ML-DD-RSH-CAM with spin-orbit coupling predicts that BaPbZr2O6 [P21] has a predicted VBM–CBM gap of 4.9 eV.
ML-HSE predicts that KYCu4P4 [P-3m1] has a predicted VBM–CBM gap of 0.0 eV.